Values estimated by a neural network for materials that may not exist:

Compound & Symmetry & Functional & Spin-orbit-corrected cohesive energy E$_{coh}$ [eV/atom] \\
\hline
orthorhombic AlMo$_{5}$Sc$_{6}$ & Cmmm & ML-DFT (r2SCAN) & 4.6 \\